Neither calculated nor measured, every value below is a machine-learned model's estimate of what the named method would find. Some random noise has been added.

Checked the ML-r2SCAN+rVV10 work of adhesion (energy per area to part the interface into relaxed surfaces, leaving the impurity where the energy is lower) for the chromium(110)-on-zinc oxide (10-10) (wurtzite type) interface carrying 4.0e14 atoms/cm² of C (remark: this method failed a lab check: a work of adhesion's change between two substrates) and got 1.6 J/m^2.
The ML-r²SCAN result for the interfacial segregation energy of a single Co interstitial at the silicon(110) face beneath a layer of IrSn2 (relaxed from COD 9009019) (remark: an idealized interface) is about -1.8 eV.
The segregation energy obtained with ML-r²SCAN for one Mn atom in an interstitial position placed at the rhenium-on-SiGe(110) interface (remark: an idealized interface) is about -2.34 eV.
Going by ML-HSE, the pairing energy (neutral pair from neutral constituents, energy cost of separating the pair) for Ag on Ge's site next to interstitial W in diamond-cubic Ge (Fd-3m) should be about 1.88 eV.
Turning to the (Cl_{Si} + Nb_{i}) complex in Si-I, the ML-HSE binding energy (positive if they attract) (between neutral defects) amounts to 1.9 eV.
Property: association energy (energy cost of separating the pair) for neutral defects; system: As on O's site next to Ru on Ge's site in rutile GeO2 (P42/mnm); ML-HSE value: 1.8 eV.
Q: What is the ML-r2SCAN+rVV10 relaxed separation energy per unit area for a layer of tin(100) on a substrate of Mo-terminated strontium molybdate(IV) (001) (cubic perovskite type) with B at 2.1 atoms per nm² sandwiched between them (remark: this method has passed no lab check, and failed one on pairs that react)? A: about 1.5 J/m^2.
Density functional theory with ML-r²SCAN puts the work of separation (relaxed separated slabs minus the joined interface, per unit area, with the impurity on its preferred side) for the niobium(110)/hafnium disilicide (111) (C49 type) junction incorporating an amount of S equivalent to 0.20 ML (remark: not checked against measurements) at 2.3 J/m^2.
Evaluating the E_b (neutral defects, isolated defects minus complex) for a nearest-neighbor Br_O–As_Ti pair in rutile TiO₂ (P4₂/mnm) with ML-HSE gives 0.3 eV.
With the ML-r²SCAN functional, the impurity-modified work of separation for copper(001) deposited over a sheet density of 1.2e15 N atoms per cm² on magnesium diboride (10-11) (aluminium diboride type) (remark: not checked against measurements) works out to 0.9 J/m^2.
The ML-HSE number for the binding energy for neutral defects (energy cost of separating the pair) of a vacancy–gallium defect pair (VO–GaBe) in bromellite (beryllium oxide) is about 1.3 eV.
Here the work of separation (relaxed separated slabs minus the joined interface, per unit area, with the impurity on its preferred side) for a layer of nickel monoaluminide (110) on a substrate of yttrium fluoride (010) (β-YF3 type) with an amount of Cr equivalent to 0.50 ML sandwiched between them (remark: not checked against measurements) is given by ML-r²SCAN as 0.8 J/m^2.
If you need the interfacial work of separation (both surfaces relaxed, impurity retained by the one that binds it more strongly) for an overlayer of platinum(111) on germanium dioxide (110) (rutile structure) with N impurities at 2.8e14 cm⁻² at the buried interface (remark: not checked against measurements), ML-r²SCAN gives 0.18 J/m^2.
The ML-HSE value of the pairing energy (positive means attraction) for neutral pair from neutral constituents for the (O$_{i}$–C$_{Ge}$) defect complex in zinc blende Si$_{0.5}$Ge$_{0.5}$ (F$\bar{4}$3m, long-range-ordered alloy) is about 0.5 eV.
Turning to the Si_{Sn}-Cu_{Sn} complex in α-stannous oxide, the ML-HSE binding energy (positive if they attract) (between neutral defects) amounts to 0.9 eV.
